Machine-learning estimates for real and hypothetical materials.

crystal & symmetry & case & theory & remark & result \\
\hline
Mo (110)–Pt₂Si (101) interface & - & - & ML-r2SCAN+rVV10 & this method failed a lab check & interfacial cleavage energy 3.82 J m-2 \\
SrAu₂O₄ & I4₁/a, no. 88 & F dopant on an O site (F_O) & ML-HSE06 & further charges may be stable & trap level Et − Ev (1+/0) 1.94 eV \\
VCu₂(112̄2) & P6/mmm, no. 191 & - & ML-r²SCAN & - & WF 4.35 eV \\
KSrSc6Au8Ge8 & P3m1 & (01-13) surface & ML-r²SCAN & - & WF 3.83 eV \\
NbNi₂Cu₃ & Cmmm, no. 65 & - & ML-r²SCAN & - & predicted energy band gap 0.00 eV \\
HgNb2O6 & Pbcn & - & ML-r²SCAN & - & r2SCAN high-frequency relative permittivity 5.40 \\
Ga₀.₂₅In₀.₇₅As/MgS interface, coherently strained to (001)-oriented InP & - & - & ML-HSE06 + SOC & this method failed a lab check & valence band step from MgS to In₀.₇₅Ga₀.₂₅As 2.26 eV \\
thallium bismuth diselenide & R3̄m, no. 166 & - & ML-r2SCAN+rVV10 & - & hole eff. mass 0.207 m_e \\
disodium selenide & Fm3̄m, no. 225 & N dopant on a Se site (N_Se) & ML-HSE06 & further charges may be stable & trap level Et − Ev (0/1−) 2.46 eV \\
Rb₄HgS₃ & Cc, no. 9 & - & ML-r²SCAN & - & average lattice thermal conductivity κL at 300 K without isotope scattering (Boltzmann transport equation, r2SCAN) 0.40 W m-1 K-1 \\
Ag8HfO6 & P63cm & - & ML-HSE06 & - & high-frequency relative permittivity 5.45 \\
Sc₂GaTi₃ & P6₃/mmc, no. 194 & - & ML-r²SCAN & - & shear modulus 48.1 GPa \\
CS & Fmm2, no. 42 & - & ML-r2SCAN+rVV10 & - & CBM effective mass 0.91 m_e \\
amorphous Ba35Ge33Al32 oxide & - & - & ML-r²SCAN & a learned potential made the glass & dielectric constant κ (static) 10.3 \\
amorphous Ge29Si13Bi14Te36Se8 & - & - & ML-r2SCAN+D3 & a learned potential made the glass & predicted electronic gap not counting tail states 1.15 eV \\
Sm₃BeAlO₇ & P6₃, no. 173 & - & ML-r²SCAN & without LO-TO splitting & maximum zone-center phonon frequency (no LO-TO splitting) 879 cm⁻¹ \\